Estimates for ideal, clean interfaces

Formula	Method	Remark	Result
Fd-3m SrPd2(100)/P2_1/c ZnAs2(100) junction	ML-estimated r²SCAN+rVV10	this method failed a lab check: work of separation	ideal work of separation (W_sep) 1.61 J m-2
I41/amd YSi2(001) on F-43m VFeSb(110)	ML-estimated r²SCAN+rVV10	this method failed a lab check: work of separation	ideal work of separation (W_sep) 2.87 J m-2
Fd-3m ZrW2(110) on Fm-3m LaMg3(100)	ML-estimated r²SCAN+rVV10	-	ideal work of separation (W_sep) 3.09 J m-2
Pnma NiSi(001)/R-3m PtCoO2(11-20) junction	ML-estimated r²SCAN+rVV10	-	ideal work of separation (W_sep) 3.06 J m-2
In(101)/Pt-terminated PtCoO2(0001) interface	ML-estimated r²SCAN+rVV10	this method has passed no lab check, and failed one on pairs that react	separation work 4.08 J m-2
I4/mmm WSi2(110)/P6_3/mmc Zr3Al3C5(0001) junction	ML-estimated r²SCAN+rVV10	-	ideal work of separation (W_sep) 2.9 J m-2
Fm-3m Ag(100)/Pm-3m ThRh3(100) junction	ML-estimated r²SCAN+rVV10	-	ideal work of separation (W_sep) 3.62 J m-2
P6/mmm ThNi2(10-11)/Fm-3m TaC(100) junction	ML-estimated r²SCAN+rVV10	-	ideal work of separation (W_sep) 2.51 J m-2
I4/mcm CsN3(100)/P-3m1 Nd2O3(0001) junction	ML-estimated r²SCAN+rVV10	-	ideal work of separation (W_sep) 0.67 J m-2
Fe(110) on Si-ended RuSi(111) (caesium chloride structure)	ML-estimated r²SCAN+rVV10	this method has passed no lab check, and failed one on pairs that react	separation work 3.92 J m-2
TiAl(101) on NbC(001) (rock salt structure)	ML-estimated r²SCAN+rVV10	this method has passed no lab check, and failed one on pairs that react	separation work 2.8 J m-2
Fm-3m NiSi2(110)/P-3m1 Mg3Sb2(0001) junction	ML-estimated r²SCAN+rVV10	this method failed a lab check: work of separation	ideal work of separation (W_sep) 1.04 J m-2